Learned estimates of DFT results for materials that may not exist (not first-principles results).

Within ML-r2SCAN, InYO3 (10-10) [P63/mmc, hexagonal] (from the bulk band edges) is found to have a valence band maximum below the vacuum level of 5.87 eV.

Within ML-r2SCAN, the (001) surface of Sc2Cr3O12 [P-1] (from the bulk band edges) is found to have a valence band maximum below the vacuum level of 8.75 eV.

Within ML-HSE06, VGaO4 (112) [I41/a, tetragonal] (from the bulk band edges) is found to have a valence band maximum below the vacuum level of 9.07 eV.

Within ML-r2SCAN, Li2RaAsP (112) [I4/mmm, tetragonal] (from the bulk band edges) is found to have a valence band maximum below the vacuum level of 3.09 eV.

Within ML-r2SCAN, the (102) surface of CuBaO2 [I-42d] (from the bulk band edges) is found to have a valence band maximum below the vacuum level of 3.54 eV.

Within ML-HSE06, the (010) surface of Tl2S2 [Pbam] (from the bulk band edges) is found to have a valence band maximum below the vacuum level of 5.39 eV.

Within ML-r2SCAN, Lu2CaO4 (100) [Pnma, orthorhombic] (from the bulk band edges) is found to have a valence band maximum below the vacuum level of 4.32 eV.

Within ML-r2SCAN, the (110) surface of NaLiSc2Te4 [P2/m] (from the bulk band edges) is found to have a valence band maximum below the vacuum level of 4.82 eV.